Machine-learning estimates, not calculations

When the (Na_i–Mn_Al) defect complex in sapphire (Al2O3) is calculated with surrogate HSE, the Eb (positive = bound) for Mn_Al^-1 + Na_i^+1 → (Mn_Al-Na_i)^0 is 0.72 eV. We ran estimated HSE on the (Ta_Hf–Sc_Hf) defect complex in ferroelectric orthorhombic HfO2 and found that its Eb (positive = bound) for Sc_Hf^-1 + Ta_Hf^-5 → (Sc_Hf-Ta_Hf)^-6 is -0.54 eV. We ran estimated HSE on Ti on Hf's site next to interstitial F in HfZrO4 (Pc) (an ordered alloy) and found that its Eb (positive = bound) for Fermi energy at the conduction band edge is 0.06 eV. When the (H_i–Ge_Si) defect complex in 3C-CSi (F-43m) is calculated with ML-HSE, the Eb (positive = bound) for Ge_Si^0 + H_i^-1 → (Ge_Si-H_i)^-1 is -0.09 eV. When the (Cu_C–As_C) defect complex in C (Fd-3m) is calculated with estimated HSE (remark: shallow levels aren't counted), the trap depth Ec − Et (0/+1) is 4.76 eV. We ran surrogate HSE on the (O_P–C_P) defect complex in zinc-blende GaP and found that its Eb (positive = bound) for Fermi energy at mid-gap is 0.5 eV. When the (Mg_In–La_Ga) defect complex in GaInO4Zn (P2/m) (an ordered alloy) is calculated with ML-predicted HSE (remark: shallow levels aren't counted), the trap level Et − Ev (0/+1) is 0.41 eV. When Ag on Si's site next to N on Si's site in diamond cubic Si (Fd-3m) is calculated with estimated HSE, the Eb (positive = bound) for neutral pair from neutral constituents is 1.88 eV. We ran ML-predicted HSE on a vacancy of O next to interstitial F in bixbyite In2O3 (Ia-3) and found that its Eb (positive = bound) for v_O^+2 + F_i^-1 → (v_O-F_i)^+1 is 1.51 eV. We ran ML-estimated HSE on Fe on In's site next to O on P's site in zinc-blende InP (F-43m) and found that its Eb (positive = bound) for Fermi energy at the conduction band edge is 0.6 eV. We ran surrogate r²SCAN on oxygen-vacancy-assisted migration of oxygen-site phosphorus in anatase O2Ti (+1 charge state) and found that its migration barrier is 2.1 eV. We ran estimated HSE on interstitial Li next to interstitial O in wurtzite GaN (P63mc) and found that its Eb (positive = bound) for Li_i^+1 + O_i^-2 → (Li_i-O_i)^-1 is 1.5 eV. When Cl on O's site next to Hf on Mg's site in MgO (Fm-3m) is calculated with ML-HSE, the Eb (positive = bound) for Fermi energy at mid-gap is -1.08 eV. When the (S_O–Hf_Zn) defect complex in B4 OZn is calculated with ML-predicted HSE, the Eb (positive = bound) for Fermi energy at mid-gap is -0.25 eV. We ran estimated HSE on the (Be_i–B_Si) defect complex in alpha-quartz O2Si (P3_221) and found that its Eb (positive = bound) for neutral pair from neutral constituents is 4.23 eV. We ran surrogate HSE on the (B_Ge–Au_Ge) defect complex in zinc-blende Si0.5Ge0.5 (an ordered alloy) (remark: shallow levels aren't counted) and found that its trap level Et − Ev (−1/0) is 0.25 eV. We ran ML-estimated HSE on the (Cu_i–P_N) defect complex in N2OSi2 (Cmc2_1) and found that its Eb (positive = bound) for P_N^0 + Cu_i^+1 → (P_N-Cu_i)^+1 is 0.53 eV. When the (Li_i–Sr_Ga) defect complex in zinc-blende AsGa (F-43m) is calculated with estimated HSE, the Eb (positive = bound) for neutral pair from neutral constituents is 1.74 eV.